Surrogate-model predictions for known or invented materials (not calculations).

Within ML-r²SCAN, orthorhombic Na3GaSiO5 [Pna2_1] is found to have a hole mass of 12.0 m_e.
palladium in iridium at 750 K was studied in ML-r²SCAN, where its free energy of segregation to grain boundaries equals -0.33 eV.
the junction between NaSbO3 and Sr0.5Pb0.5Hf0.5Ge0.5O3 grown on LaAlO3(001) was studied in an ML model of a dielectric-dependent hybrid + spin-orbit coupling (remark: this method failed a lab check), where its electron barrier from the first layer into the second equals 2.02 eV.
A (10-14)-oriented surface of hexagonal LiIrGaP [P6_3mc] was studied in ML-r²SCAN, where its surface energy equals 0.94 J/m2.